Machine-learning estimates for materials that may not exist.

compound & symmetry & case & functional & remark & result \\
\hline
La$_{5}$PdTe$_{4}$ & P6$_{3}$ & - & ML-r2SCAN+rVV10 & - & incompressibility 56 GPa \\
Ce (111) bonded to Li$_{2}$CO$_{3}$ (001) & - & - & ML-r2SCAN+rVV10 & this method failed a lab check & W$_{sep}$ 0.62 J/m² \\
melt-quenched amorphous lithium-tungsten-titanium-molybdenum (49 at.% Li, 35 at.% W, 10 at.% Ti and 6 at.% Mo) & - & - & ML-r2SCAN meta-GGA & a learned potential made the glass; the modulus is about 15% above a fully relaxed glass's & Young's modulus E 68 GPa \\
Nb0.59Ti0.24Si0.17O2.295 glass & - & - & ML-r2SCAN meta-GGA & a learned potential made the glass & static relative permittivity 19.3 \\
Li2Ga7P4Se5 & Pbcm & - & ML-r2SCAN meta-GGA & - & valence-band hole effective mass 1.28 m_0 \\
HfGeO$_{4}$ (112) covered by Tb (0001) & - & - & ML-r2SCAN+rVV10 with HSE06 band edges & this method failed a lab check; 4f levels left out & E$_{c}$ − E$_{F}$ at the interface 1.58 eV \\
CaScRu$_{4}$Si$_{4}$ & Pmm2 & - & ML-r2SCAN meta-GGA & - & predicted band gap E$_{g}$ 0.00 eV \\
film of Ba$_{3}$As$_{14}$ (010) on Pb (100) & - & - & ML-r2SCAN+rVV10 & this method failed a lab check & W$_{sep}$ 0.47 J/m² \\
P6/mmm ThIr5(0001) on F-43m BN(110) & - & - & ML-r2SCAN+rVV10 & this method failed a lab check & W$_{sep}$ 2.35 J/m² \\
glassy Si$_{27}$Mg$_{11.6}$O$_{52.8}$N$_{8.6}$ & - & - & ML-HSE06 hybrid DFT & a learned potential made the glass & predicted E$_{g}$ including tail states 4.68 eV \\
AgLiO & Pnma & - & ML-r2SCAN meta-GGA & - & optical permittivity ε$_{opt}$ 5.44 \\
X1-La$_{2}$SiO$_{5}$ & - & - & ML-PBE0 & - & static dielectric constant 14.8 \\
Gd11ScAl20O48 & F222 & at 300 K & ML-r2SCAN meta-GGA & - & phonon thermal conductivity of the isotopically pure crystal 7.6 W m⁻¹ K⁻¹ \\
glassy Hf$_{18.6}$Si$_{17.3}$La$_{7.4}$O$_{4.5}$N$_{52.2}$ & - & - & ML-r2SCAN+rVV10 & a learned potential made the glass & Young's modulus E 157 GPa \\
Co$_{3}$Hf on top of amorphous SiO$_{2}$ & - & - & ML-r2SCAN meta-GGA & a learned potential made the glass; this method failed a lab check & metal gate effective work function 3.99 eV \\
amorphous Hf50N17Mg20C13 at 2.000 g/cm³ & - & - & ML-r2SCAN+rVV10 & a learned potential made the glass & ΔE$_{form}$ -0.62 eV per atom \\
interface of Si$_{1-x}$Ge$_{x}$ (x = 0.25) with Si on Sn(001) & - & - & ML-HSE06 + SOC & this method failed a lab check & CBM of Si relative to Si$_{0.75}$Ge$_{0.25}$ -0.12 eV \\
RbBa$_{2}$Cu$_{3}$O$_{6}$ & R-3 & (11-20) surface, from the bulk band edges & ML-r2SCAN meta-GGA & - & ionization potential 3.29 eV \\
Sb2O3 & I213 & - & ML-r2SCAN meta-GGA & - & predicted band gap E$_{g}$ 2.99 eV \\
Cu2ZnSiSe2S2 & C2 & (100) surface & ML-r2SCAN meta-GGA & - & ionization potential 4.88 eV \\
Cu alloyed with Mg (T = 600 K) & - & - & ML-r2SCAN meta-GGA & - & GB segregation free energy -0.46 eV \\
BaMnTeO$_{6}$ & P312 & - & ML-r2SCAN meta-GGA & without LO-TO splitting & ω$_{max}$(Γ) 694 cm^-1 \\
glassy Si$_{17.9}$Y$_{15.1}$Hf$_{2.9}$O$_{64.2}$ & - & - & ML-r2SCAN+rVV10 & a learned potential made the glass & ΔE$_{form}$ -3.42 eV per atom \\
ordered W$_{0.5}$Mo$_{0.5}$N$_{2}$ & Pmma & - & ML-r2SCAN meta-GGA & - & formation energy per atom -0.40 eV per atom \\